Surrogate-model predictions for materials that may not exist (not calculations)

| compound | space group | theory | modulus of rigidity [GPa] |
|---|---|---|---|
| Cd$_2$Ir$_3$Sc$_4$ | No. 139 | ML-r²SCAN | 52 |
| Sc$_6$GeSb$_2$Se$_3$ | No. 12 | ML-r²SCAN | 49 |
| Ba$_2$MgSr$_3$O$_7$ | No. 25 | ML-r2SCAN+U | 42 |
| C$_2$H$_9$N$_4$O$_5$P | No. 2 | ML-r2SCAN+rVV10 | 9 |
| Ti$_4$CuCs$_{13}$K$_2$O$_{16}$ | No. 12 | ML-r²SCAN | 10 |
| Ir$_6$Ga$_{19}$Mn$_4$Y$_9$ | No. 164 | ML-r²SCAN | 59 |
| Y$_5$RbTe$_{14}$ | No. 15 | ML-r2SCAN+rVV10 | 18 |
| PdCoGeAs | No. 31 | ML-r2SCAN+rVV10 | 67 |
| RuRa$_3$LiO$_6$ | No. 167 | ML-r²SCAN | 40 |
| Hf3Ti3CoTe2 | P-62m | ML-r²SCAN | 73 |
| Sc$_2$Y$_4$C$_3$S$_3$ | No. 15 | ML-r2SCAN+rVV10 | 83 |
| AlGa$_4$Y | No. 51 | ML-r²SCAN | 32 |
| Pd$_4$LaBa | No. 2 | ML-r²SCAN | 22 |
| GaZn$_8$Y$_4$Ce$_4$Ge$_7$ | No. 194 | ML-r²SCAN | 56 |
| Cu$_3$NiLa$_2$ | No. 25 | ML-r2SCAN+rVV10 | 14 |
| ZnOsSc$_2$ | No. 225 | ML-r2SCAN+rVV10 | 56 |